Surrogate-model predictions

* film of Y5Si3(10-10) [P63/mcm] on Pt2Ge3(100) [Pnma]: ML-estimated r2SCAN+rVV10 work of separation 3.44 J/m^2
* film of B6As(10-11) [R-3m] on ZnGa2O4(110) [Fd-3m]: ML-estimated r2SCAN+rVV10 work of separation 1.99 J/m^2
* film of Ti2AlC(0001) [P63/mmc] on AlAs(110) [F-43m]: ML-estimated r2SCAN+rVV10 (remark: this method failed a lab check: work of separation) work of separation 2.86 J/m^2
* film of InSe(0001) [R3m] on La2O2S(0001) [P-3m1]: ML-estimated r2SCAN+rVV10 work of separation 0.4 J/m^2
* film of Ni(100) [Fm-3m] on Re(0001) [P63/mmc]: ML-estimated r2SCAN+rVV10 work of separation 5.55 J/m^2
* F-43m InP(110) on P4/nmm PbClF(001): ML-estimated r2SCAN+rVV10 work of separation 0.4 J/m^2
* film of Co(10-10) [P63/mmc] on TiAl(110) [P4/mmm]: ML-estimated r2SCAN+rVV10 work of separation 4.17 J/m^2
* film of Ti2C(111) [Fd-3m] on RuAl(100) [Pm-3m]: ML-estimated r2SCAN+rVV10 work of separation 6.12 J/m^2
* film of TaSb2(20-1) [C2/m] on Ca2Ge(001) [Pnma]: ML-estimated r2SCAN+rVV10 (remark: this method failed a lab check: work of separation) work of separation 1.33 J/m^2
* film of YSi2(11-20) [P6/mmm] on MoSi2(110) [I4/mmm]: ML-estimated r2SCAN+rVV10 work of separation 2.47 J/m^2
* film of TmIn3(110) [Pm-3m] on TlCl(110) [Pm-3m]: ML-estimated r2SCAN+rVV10 (remark: this method failed a lab check: work of separation) work of separation 0.95 J/m^2
* film of HfGe2(021) [Cmcm] on LiF(100) [Fm-3m]: ML-estimated r2SCAN+rVV10 (remark: this method failed a lab check: work of separation) work of separation 0.26 J/m^2
* P4/mmm NbRu(111) on R-3m PtCoO2(01-12): ML-estimated r2SCAN+rVV10 work of separation 3.26 J/m^2
* P63/mmc AuSn(0001) on Pm-3m Ti3AlC(111): ML-estimated r2SCAN+rVV10 work of separation 3.06 J/m^2
* film of NiMnSb(110) [F-43m] on YPd3(110) [Pm-3m]: ML-estimated r2SCAN+rVV10 work of separation 3.25 J/m^2
* film of CuAu(101) [P4/mmm] on BaPdS2(010) [Cmcm]: ML-estimated r2SCAN+rVV10 (remark: this method failed a lab check: work of separation) work of separation 0.96 J/m^2